Surrogate-model predictions

Crystal & Symmetry & System & Functional & Remark & Result \\
\hline
wurtzite GaN & P63mc & nearest-neighbor pair of a Zr atom occupying a Ga site and Hf on the Ga site & surrogate HSE06 & - & charge-neutral pair binding energy -0.19 eV \\
monoclinic HfO2 & - & Ti_Hf-Cu_i complex & ML-predicted HSE06 & - & binding energy with pair and constituents neutral 2.06 eV \\
Al2O3 & - & 0 state of O-site Se with an adjacent O vacancy, θ-phase & ML-predicted r2SCAN & - & migration enthalpy 4.32 eV \\
HfZrO4 & Pc & P_Zr-Zn_Zr pair, an ordered alloy & ML-predicted HSE06 & - & binding energy at E_F = the conduction band's bottom -0.41 eV \\
cubic Y2O3 & Ia-3 & nearest-neighbor pair of a Cu atom at an interstitial site and Si in place of one Y atom & ML-estimated HSE06 & - & binding energy (positive if they attract) (Si_Y(+2) + Cu_i(+2) → Si_Y–Cu_i(+4)) 0.15 eV \\
3C-SiC & - & Hf substituting Si and migrating via a Si vacancy [-1] & estimated r2SCAN & - & migration barrier 4.12 eV \\
hexagonal La2O3 & P-3m1 & La vacancy as a nearest neighbour of C at a site normally held by O & surrogate HSE06 & shallow levels aren't counted & +1/-1 level, VBM-referenced 3.7 eV \\
monoclinic Ga$_{2}$O$_{3}$ & - & defect pair of vanadium at an interstitial site and a S substitutional on O & ML-HSE06 & shallow levels aren't counted & donor level (+1/0) above E$_{v}$ 3.9 eV \\
quartz-type GeO2 & - & C_O-Ti_Ge pair & ML-HSE06 & shallow levels aren't counted & transition level above valence band (+5/+4) 0.2 eV \\
α-quartz SiO2 & - & complex of substitutional P on the Si sublattice and interstitial Si & ML-estimated HSE06 & shallow levels aren't counted & thermodynamic charge transition level (-1/-2) from the valence band 7.64 eV \\
MgO & Fm-3m & carbon at an oxygen site paired with yttrium substituting for magnesium & ML-estimated HSE06 & shallow levels aren't counted & +1/0 level below the conduction band minimum 3.8 eV \\
zinc-blende AlAs & F-43m & substitutional Be on the Al sublattice next to I substituting for As & ML-estimated HSE06 & - & binding energy of the neutral pair 2.74 eV \\
wurtzite AlN & - & interstitial K adjacent to Cl occupying one N site & estimated HSE06 & - & binding energy of the +3 complex -1 eV \\
diamond & - & interstitial Ni with charge +1 & ML-r2SCAN & - & long-range migration barrier 0.4 eV \\
germanium & - & nearest-neighbour configuration of an extra O atom between lattice sites and the Te-on-Ge substitution & ML-HSE06 & - & pair binding energy for a Fermi level at mid-gap 0.11 eV \\
bulk hexagonal BN & - & nearest-neighbor pair of a Nb_B substitution and Mg at a B site & ML-estimated HSE06 & shallow levels aren't counted & +1/0 thermodynamic level below the CBM 2.82 eV \\